Surrogate-model predictions

When palladium on the silicon site paired with an extra, interstitial copper atom in c-Si is calculated with surrogate HSE06, the binding energy (positive if they attract) (Fermi level at mid-gap) is 0.59 eV.

We ran surrogate HSE06 on C at an As site beside Ba substituting for Ga in zinc-blende GaAs (F-43m) and found that its complex binding energy for total charge -2 is 0.11 eV.

We ran ML-HSE06 on an interstitial Co atom paired with the I-on-O substitution at nearest-neighbour distance in Hf0.5Zr0.5O2 in hafnia's polar orthorhombic form, with Hf and Zr in alternate (001) planes (remark: shallow levels aren't counted) and found that its transition level above valence band (+7/+6) is 0.29 eV.

We ran ML-predicted HSE06 on a complex of Ba at a Zr site and an extra, interstitial Cu atom in baddeleyite (ZrO2) and found that its fixed-charge binding energy (q = 0) is 1.02 eV.

We ran estimated HSE06 on a complex of Ti replacing a Si atom and a Mn_i interstitial in beta-Si3N4 (P63/m) (remark: shallow levels aren't counted) and found that its thermodynamic charge transition level (-1/-2) from the valence band is 5.25 eV.

We ran ML-predicted HSE06 on a complex of N occupying one O site and Be on the Al sublattice at nearest-neighbour separation in alpha-Al2O3 (remark: shallow levels aren't counted) and found that its charge transition level (+1/0) below the conduction band minimum is 6.09 eV.

When the Al_Ga-Cl_P complex in zinc-blende GaP is calculated with surrogate HSE06 (remark: shallow levels aren't counted), the +2/+1 level relative to the VBM is 1.35 eV.

We ran ML-estimated HSE06 on a nearest-neighbor pair of Zn substituting for Si and P on the Si site in hafnon, HfSiO4 and found that its binding energy in the neutral charge state is 5.85 eV.